Neural-network predictions for real and hypothetical materials (not simulated directly):

Si1−xGex (x = 0.875)/Si1−xGex (x = 0.53125) interface, coherently strained to (001)-oriented Ge | ML-HSE06 + spin-orbit coupling (remark: this method failed a lab check) | conduction band offset of Si0.46875Ge0.53125 with respect to Si0.125Ge0.875: -0.34 eV
Si/CdxMg1−xS (x = 0.8125) interface, coherently strained to (001)-oriented GaAs | ML-HSE06 + spin-orbit coupling (remark: this method failed a lab check) | conduction band offset of Cd0.8125Mg0.1875S with respect to Si: 0.05 eV
In0.625Al0.375As0.25P0.75/ZnSe1−xTex (x = 0.1875) interface, coherently strained to (110)-oriented InP | ML-HSE06 + spin-orbit coupling (remark: this method failed a lab check) | conduction band offset of ZnSe0.8125Te0.1875 with respect to In0.625Al0.375As0.25P0.75: -0.11 eV
InxAl1−xP (x = 0.75)/In0.6875Al0.3125As0.375P0.625 interface, coherently strained to (001)-oriented InAs | ML-HSE06 + spin-orbit coupling (remark: this method failed a lab check) | conduction band offset of In0.6875Al0.3125As0.375P0.625 with respect to In0.75Al0.25P: -0.07 eV
Si1−xGex (x = 0.71875)/Si1−xGex (x = 0.1875) interface, coherently strained to (110)-oriented Si0.75Ge0.25 | ML-HSE06 + spin-orbit coupling (remark: this method failed a lab check) | conduction band offset of Si0.8125Ge0.1875 with respect to Si0.28125Ge0.71875: -0.17 eV
In0.5625Al0.1875Ga0.25As/InAs0.125P0.875 on Si0.0625Ge0.9375(001) | ML-HSE06 + spin-orbit coupling (remark: this method failed a lab check) | conduction band offset of InAs0.125P0.875 with respect to In0.5625Al0.1875Ga0.25As: 0.04 eV
InAs0.125P0.875/AlAs0.625P0.375 on GaAs(001) | ML-HSE06 + spin-orbit coupling (remark: this method failed a lab check) | conduction band offset of AlAs0.625P0.375 with respect to InAs0.125P0.875: 0.19 eV
Si0.4375Ge0.4375Sn0.125/InP interface, coherently strained to (001)-oriented GaAs | ML-HSE06 + spin-orbit coupling (remark: this method failed a lab check) | conduction band offset of InP with respect to Si0.4375Ge0.4375Sn0.125: -0.07 eV
InP/InAs1−xPx (x = 0.5) interface, coherently strained to (001)-oriented InAs0.6875P0.3125 | ML-HSE06 + spin-orbit coupling (remark: this method failed a lab check) | conduction band offset of InAs0.5P0.5 with respect to InP: -0.22 eV
GaN/In0.125Al0.5625Ga0.3125N interface, coherently strained to (0001)-oriented ZnO | ML-HSE06 + spin-orbit coupling (remark: this method failed a lab check) | conduction band offset of In0.125Al0.5625Ga0.3125N with respect to GaN: 0.29 eV
AlxGa1−xAs (x = 0.625)/In0.3125Al0.25Ga0.4375P interface, coherently strained to (001)-oriented GaAs | ML-HSE06 + spin-orbit coupling (remark: this method failed a lab check) | conduction band offset of In0.3125Al0.25Ga0.4375P with respect to Al0.625Ga0.375As: -0.12 eV
InP/AlAs1−xSbx (x = 0.25) interface, coherently strained to (001)-oriented GaSb | ML-HSE06 + spin-orbit coupling (remark: this method failed a lab check) | conduction band offset of AlAs0.75Sb0.25 with respect to InP: 0.44 eV
Si0.75Ge0.125Sn0.125/InxGa1−xP (x = 0.3125) interface, coherently strained to (001)-oriented In0.5625Ga0.4375P | ML-HSE06 + spin-orbit coupling (remark: this method failed a lab check) | conduction band offset of In0.3125Ga0.6875P with respect to Si0.75Ge0.125Sn0.125: 0.47 eV
GaP/InxAl1−xP (x = 0.375) interface, coherently strained to (001)-oriented In0.4375Ga0.5625P | ML-HSE06 + spin-orbit coupling (remark: this method failed a lab check) | conduction band offset of In0.375Al0.625P with respect to GaP: 0.00 eV
In0.6875Al0.1875Ga0.125As0.6875P0.3125/Zn0.8125Mg0.1875S0.25Se0.75 interface, coherently strained to (001)-oriented In0.5625Al0.4375P | ML-HSE06 + spin-orbit coupling (remark: this method failed a lab check) | conduction band offset of Zn0.8125Mg0.1875S0.25Se0.75 with respect to In0.6875Al0.1875Ga0.125As0.6875P0.3125: 0.36 eV
HgxZn1−xS (x = 0.375)/AlxGa1−xAs (x = 0.4375) interface, coherently strained to (110)-oriented GaAs | ML-HSE06 + spin-orbit coupling (remark: this method failed a lab check) | conduction band offset of Al0.4375Ga0.5625As with respect to Hg0.375Zn0.625S: 1.03 eV